Estimates, from a fitted model

For each compound: ML-estimated hardness [HV]; ML-estimated melting point [K]; ML-estimated room-temperature thermal conductivity [W/(m K)]
Mn2NdGe2 470 1595 4.14
Ba2NiSb4Zn3 290 1289 9.6
Li2O3S 270 885 2.47
P213 PdGaS 430 1161 5.1
Pd2Nd2O7 1100 1814 4.69
AgHoY12Ge10 480 2010 3.17
CaSi1.94Ga0.06 460 1340 10.3
Ca0.93Eu0.07F2.09 270 1538 4.72